Approximate values from a learned model for materials that may not exist

junction between PbSnO₃ and NaTa₀.₅Sb₀.₅O₃ grown on SrZr₀.₅Sn₀.₅O₃(001) by an ML model of a dielectric-dependent hybrid + SOC (remark: this method failed a lab check) -> VBM of PbSnO₃ relative to NaTa₀.₅Sb₀.₅O₃ 0.84 eV
junction between Ba₀.₅Sr₀.₅TiO₃ and KTa₀.₅Nb₀.₅O₃ grown on LaScO₃(001) by an ML model of a dielectric-dependent hybrid + SOC (remark: this method failed a lab check) -> VBM of Ba₀.₅Sr₀.₅TiO₃ relative to KTa₀.₅Nb₀.₅O₃ 0.24 eV
junction between PbZr₀.₂₅Ti₀.₇₅O₃ and PbSnO₃ grown on NdGaO₃(001) by an ML model of a dielectric-dependent hybrid + SOC (remark: this method failed a lab check) -> VBM of PbZr₀.₂₅Ti₀.₇₅O₃ relative to PbSnO₃ 0.56 eV
junction between Ba₀.₅Pb₀.₅TiO₃ and PbTi₀.₇₅Ge₀.₂₅O₃ grown on LSAT(001) by an ML model of a dielectric-dependent hybrid + SOC (remark: this method failed a lab check) -> VBM of Ba₀.₅Pb₀.₅TiO₃ relative to PbTi₀.₇₅Ge₀.₂₅O₃ -0.07 eV
junction between YInO₃ and Ba₀.₅Sr₀.₅Sn₀.₇₅Ge₀.₂₅O₃ grown on Ba₀.₅Sr₀.₅Hf₀.₂₅Sn₀.₇₅O₃(001) by an ML model of a dielectric-dependent hybrid + SOC (remark: this method failed a lab check) -> VBM of YInO₃ relative to Ba₀.₅Sr₀.₅Sn₀.₇₅Ge₀.₂₅O₃ 0.43 eV
junction between La₀.₅Y₀.₅Ga₀.₂₅Sc₀.₇₅O₃ and BaZrO₃ grown on K₀.₅Na₀.₅TaO₃(001) by an ML model of a dielectric-dependent hybrid + SOC (remark: this method failed a lab check) -> VBM of La₀.₅Y₀.₅Ga₀.₂₅Sc₀.₇₅O₃ relative to BaZrO₃ 0.33 eV
junction between CaTiO₃ and La₀.₅Y₀.₅Al₀.₇₅Ga₀.₂₅O₃ grown on SrGeO₃(001) by an ML model of a dielectric-dependent hybrid + SOC (remark: this method failed a lab check) -> VBM of CaTiO₃ relative to La₀.₅Y₀.₅Al₀.₇₅Ga₀.₂₅O₃ 0.27 eV
junction between β-Al₀.₇₅In₀.₅Ga₀.₇₅O₃ and β-(Al₀.₃₇₅Ga₀.₆₂₅)₂O₃ grown on β-Al₀.₅Ga₁.₅O₃(001) by an ML model of a dielectric-dependent hybrid + SOC (remark: this method failed a lab check) -> VBM of β-Al₀.₇₅In₀.₅Ga₀.₇₅O₃ relative to β-Al₀.₇₅Ga₁.₂₅O₃ 0.25 eV
junction between β-Ga₂O₃ and β-Al₀.₇₅In₀.₅Ga₀.₇₅O₃ grown on β-In₀.₂₅Ga₁.₇₅O₃(001) by an ML model of a dielectric-dependent hybrid + SOC (remark: this method failed a lab check) -> VBM of β-Ga₂O₃ relative to β-Al₀.₇₅In₀.₅Ga₀.₇₅O₃ -0.02 eV
junction between Ba₀.₅Sr₀.₅Hf₀.₇₅Ti₀.₂₅O₃ and BaSn₀.₅Ge₀.₅O₃ grown on AgTa₀.₂₅Nb₀.₇₅O₃(001) by an ML model of a dielectric-dependent hybrid + SOC (remark: this method failed a lab check) -> VBM of Ba₀.₅Sr₀.₅Hf₀.₇₅Ti₀.₂₅O₃ relative to BaSn₀.₅Ge₀.₅O₃ -0.10 eV
junction between β-Al₀.₇₅In₀.₅Ga₀.₇₅O₃ and β-Al₀.₇₅In₀.₂₅GaO₃ grown on β-Al₀.₅Ga₁.₅O₃(2̄01) by an ML model of a dielectric-dependent hybrid + SOC (remark: this method failed a lab check) -> VBM of β-Al₀.₇₅In₀.₅Ga₀.₇₅O₃ relative to β-Al₀.₇₅In₀.₂₅GaO₃ 0.27 eV
junction between PbTiO₃ and KNbO₃ grown on YAlO₃(001) by an ML model of a dielectric-dependent hybrid + SOC (remark: this method failed a lab check) -> VBM of PbTiO₃ relative to KNbO₃ 1.30 eV
junction between LaScO₃ and BaTiO₃ grown on SrTiO₃(001) by an ML model of a dielectric-dependent hybrid + SOC (remark: this method failed a lab check) -> VBM of LaScO₃ relative to BaTiO₃ -0.20 eV
junction between β-AlGaO₃ and β-(Al₀.₇₅Ga₀.₂₅)₂O₃ grown on β-Ga₂O₃(010) by an ML model of a dielectric-dependent hybrid + SOC (remark: this method failed a lab check) -> VBM of β-AlGaO₃ relative to β-Al₁.₅Ga₀.₅O₃ 0.13 eV
junction between PbTiO₃ and BaTiO₃ grown on PbSn₀.₅Ti₀.₅O₃(001) by an ML model of a dielectric-dependent hybrid + SOC (remark: this method failed a lab check) -> VBM of PbTiO₃ relative to BaTiO₃ 0.82 eV
junction between KTa₀.₂₅Sb₀.₇₅O₃ and La₀.₅Bi₀.₅Al₀.₂₅Sc₀.₇₅O₃ grown on BaTiO₃(001) by an ML model of a dielectric-dependent hybrid + SOC (remark: this method failed a lab check) -> VBM of KTa₀.₂₅Sb₀.₇₅O₃ relative to La₀.₅Bi₀.₅Al₀.₂₅Sc₀.₇₅O₃ -1.48 eV